# Properties predicted by machine learning for possibly hypothetical materials (not simulated directly)

When Cu1 Ga1 P1 Si3 (P213) is calculated with ML-r²SCAN, the rms electron group velocity at EF is 4.22 ×10⁵ m/s.
When Al2 Sm1 Zn2 (I4/mmm) is calculated with ML-r²SCAN, the rms electron group velocity at EF is 8.2 ×10⁵ m/s.